As2 Bi1 S3 Y6 in C2/m was studied in ML-r2SCAN+rVV10, where its interband part of Im ε(ω) at a photon energy of 3 eV equals 7.4.
Within ML-hybrid DFT (HSE06), Mn6H12Cl4Cd2N4 in Fddd is found to have a bandgap calculated with spin–orbit coupling (SOC) of 3.2 eV.
Within ML-DFT (r2SCAN), Bi1 Ga1 Ni2 Ti2 in I4̄2d is found to have a maximum longitudinal piezoelectric strain coefficient of 3 pC/N.
Within ML-DFT (r2SCAN), Ga2 Mg3 Pd4 in C2/m is found to have a transverse elastic wave velocity vt of 2.1 km s⁻¹.
As1 Cs1 Na2 O4 in I4̄2m was studied in ML-DFT (r2SCAN), where its effective mass of electrons in the (001) plane equals 0.5 mₑ.
Within ML-DFT (r2SCAN), F5 K1 Ni1 Rb2 in P4/mbm is found to have a phonon free energy at 200 K of 11 meV atom⁻¹.
Mg6 Nb1 Rh8 Ti5 in I4/mmm was studied in ML-DFT (r2SCAN), where its elastic modulus c66 equals 73 GPa.
Ba1 In3 in R3̄m was studied in ML-DFT (r2SCAN), where its plasmonic quality factor −ε1/ε2 at 633 nm equals 0.5.